Surrogate-model predictions

{"compound": "hexagonal HfB2(0001)/tetragonal Ni2B(110) junction", "method": "ML-predicted r²SCAN+rVV10", "work of separation (WoS) [J/m2]": 5.31}
{"compound": "perovskite Ti3AlC(100)/rhombohedral PdCoO2(01-12) junction", "method": "ML-predicted r²SCAN+rVV10", "work of separation (WoS) [J/m2]": 3.56}
{"compound": "La(001) in contact with HfO2(100) (polar orthorhombic hafnia type)", "method": "ML-predicted r²SCAN+rVV10", "remark": "this method failed a lab check: a work of adhesion's change between two substrates", "interfacial cleavage energy [J/m2]": 1.83}
{"compound": "orthorhombic Fe3Al2Si4(001)/Heusler Co2FeSi(111) junction", "method": "ML-predicted r²SCAN+rVV10", "work of separation (WoS) [J/m2]": 4.91}
{"compound": "K(110) in contact with rock salt-type SrO(110)", "method": "ML-predicted r²SCAN+rVV10", "remark": "this method failed a lab check: a work of adhesion's change between two substrates", "interfacial cleavage energy [J/m2]": 0.76}
{"compound": "cubic GaSb(110)/cubic Xe(111) junction", "method": "ML-predicted r²SCAN+rVV10", "work of separation (WoS) [J/m2]": 0.16}
{"compound": "zinc-blende AlSb(100)/tetragonal BiOI(001) junction", "method": "ML-predicted r²SCAN+rVV10", "work of separation (WoS) [J/m2]": 0.26}
{"compound": "bcc W(110)/tetragonal Ti2N(210) junction", "method": "ML-predicted r²SCAN+rVV10", "work of separation (WoS) [J/m2]": 4.48}
{"compound": "hexagonal LaGa2(0001)/orthorhombic ScGe2(010) junction", "method": "ML-predicted r²SCAN+rVV10", "work of separation (WoS) [J/m2]": 2.79}
{"compound": "F-43m YNiBi(110) on Pnma Sb2S3(100)", "method": "ML-predicted r²SCAN+rVV10", "work of separation (WoS) [J/m2]": 1.06}
{"compound": "tetragonal SrS2(112)/cubic SnF3(100) junction", "method": "ML-predicted r²SCAN+rVV10", "work of separation (WoS) [J/m2]": 0.75}
{"compound": "tetragonal ZnSiAs2(110)/ilmenite-type CaSnO3(10-14) junction", "method": "ML-predicted r²SCAN+rVV10", "work of separation (WoS) [J/m2]": 1.51}
{"compound": "hexagonal Ti(0001)/tetragonal HfSiS(001) junction", "method": "ML-predicted r²SCAN+rVV10", "work of separation (WoS) [J/m2]": 2.84}
{"compound": "cubic Mo3Ga(100)/ferroelectric orthorhombic HfO2(100) junction", "method": "ML-predicted r²SCAN+rVV10", "remark": "this method failed a lab check: work of separation", "work of separation (WoS) [J/m2]": 2.07}
{"compound": "hexagonal Mn5Ge3(10-10)/AlB2-type YSi2(10-10) junction", "method": "ML-predicted r²SCAN+rVV10", "work of separation (WoS) [J/m2]": 2.12}
{"compound": "monoclinic Nb2Se3(10-1)/cubic Li3Sb(100) junction", "method": "ML-predicted r²SCAN+rVV10", "remark": "this method failed a lab check: work of separation", "work of separation (WoS) [J/m2]": 0.77}